Machine-learning estimates (not first-principles results)

ML-r2SCAN+rVV10 run on NaGaZrCl6 (space group P-31c) finished: electron effective mass m* = 3.4 m_0
ML-r2SCAN run on SrCa4Ir (space group I4/m) finished: elastic shear modulus = 11.8 GPa
ML-r2SCAN+rVV10 with HSE06 band edges run on ML GeSe/Mo (111) interface (remark: this method failed a lab check) finished: n-type Schottky barrier = 1.04 eV
ML-r2SCAN run on Ca3Pd4Sn2 (space group C2/m) finished: plasma frequency ωp = 4.22 eV